Estimates, from a fitted model

Each compound, then its ML-estimated indentation hardness [GPa]
Ru(NiB)2 is 10.8
MnB6 is 29.8
Hf0.81Nb0.19B2 is 21.3
CsYPdO3 is 6.0
Y3Ru4Si9.72Al2.28 is 9.7
Yb6La3Sb3P4O31 is 8.1
Mn1.596Y1.064Rh5B2 is 8.7
Mo0.48W0.52C is 22.6